Machine-learned estimates follow: all values approximate what the named method would give, and none is a calculation or measurement. Some random noise has been added.

According to surrogate r2SCAN+rVV10, the work of separation (relaxed, with the impurity staying on whichever surface gives the lower energy) for the Cu(111)-on-MoO₂(010) (tugarinovite type) interface carrying a sheet density of 8.7e14 C atoms per cm² (remark: this method has passed no lab check, and failed one on pairs that react) equals about 0.5 J/m2.
Within surrogate HSE06, the binding energy for neutral defects (positive if bound) for a Pt–Ag defect pair (Pt_Ga–Ag_Ga) in zinc-blende gallium(III) phosphide (F-43m) comes to about 0.3 eV.
As for Al occupying one Si site placed at the Ti₂Pd-on-SiGe(001) interface (remark: an idealized interface), the interfacial dopant segregation energy with surrogate r²SCAN comes out at -1.05 eV.
Going by surrogate HSE06, the interstitial detachment energy (cost of moving the added interstitial far from the cluster, all species neutral) for a monovacancy with three Ge substituted in its first shell in diamond cubic Si (Fd-3m) after capturing one vanadium atom in an interstitial position should be 2.82 eV.
The table lists the surrogate HSE06 binding energy for neutral pair from neutral constituents (energy cost of separating the pair) for Cl at an interstitial site paired with H at an interstitial site in ZnTe as 2.44 eV.
Using surrogate HSE06, we find that the complex binding energy for neutral defects (positive if bound) for the (Ge_{Si} + Fe_{Si}) complex in diamond cubic silicon (Fd3̄m) is -0.1 eV.
Going by surrogate r²SCAN, the interfacial dopant segregation energy for the Pt_i defect where Mo₃Si meets Si(110) (remark: an idealized interface) should be about -2.9 eV.
When a pair made of substitutional Cr on the Ge site and substitutional Se on the O site (Cr_Ge–Se_O) in rutile GeO₂ is treated with surrogate HSE06, the association energy for neutral pair from neutral constituents (energy released on pairing) is 1.1 eV.
Method: surrogate r²SCAN; property: segregation energy (final minus initial energy as the dopant leaves the semiconductor interior for the best interface site); structure: an interstitial W atom at the junction of Sb and Ge(001) (remark: an idealized interface); value: -1.9 eV.
In the case of an overlayer of Ru(0001) on YVO₄(100) (zircon type) with 7.9e14 atoms/cm² of O at the buried interface (remark: this method failed a lab check: a work of adhesion's change between two substrates), the impurity-modified work of separation from surrogate r2SCAN+rVV10 is 0.6 J/m2.
Within surrogate r²SCAN, the segregation energy (minimum dopant energy over interface sites minus its energy within the semiconductor) for Fe at an interstitial site at the LaSi₂/Ge(001) interface (remark: an idealized interface) comes to about -2.1 eV.
